A fitted model's guesses for real and hypothetical materials (not simulated directly)

ML-DFT (r2SCAN) run on Ag4Ga3(AsSe6O24)(SeO4)2 (C2/m, #12), (20-1) face finished: surface energy = 0.4 J/m²
ML-DFT (r2SCAN) run on CaAg11Zn (C2/m, #12), single Ag ↔ Zn site swap, charge: 0 finished: energy to exchange two nearby atoms = -0.1 eV
ML-r2SCAN with HSE06 band edges run on Zr3SnS8 (P2, #3), tin-on-zirconium antisite (SnZr), in the growth that favours it most (remark: further charges may be stable) finished: formation energy with Fermi level in mid gap = 0.1 eV
ML-hybrid DFT (HSE06) run on La3SmZr4O14 (F-43m) finished: electronic permittivity = 4.2
ML-r2SCAN+rVV10 run on Rb2H6S2 (Fdd2) finished: hole mass = 2.9 m_e
ML-hybrid DFT (HSE06) run on amorphous Si19.9In14.4Y2.6O58.7N4.4 (remark: a learned potential made the glass) finished: predicted gap with tail states = 4.0 eV
ML-DFT (r2SCAN) run on amorphous Nb-Ge-O (cation ratio Nb:Ge = 96:4) (remark: a learned potential made the glass) finished: static dielectric constant = 23
an ML model of the study of a defect (r2SCAN+rVV10, against HSE06's band edges, with one trapped carrier's self-interaction removed) run on Ba3ScBi3 (Cmce, #64), lead incorporated on the bismuth sublattice (PbBi) (remark: further charges may be stable) finished: defect's formation energy in mid-gap, under the growth that favours it = 0.7 eV